Output of a DFT surrogate for materials that may not exist

Formula & Space group & Method & Predicted band gap [eV] \\
\hline
orthorhombic Ta₁₃Si₂Ni₂PbW₅ & Pmc2₁ & ML-hybrid DFT (HSE06) & 0.00 \\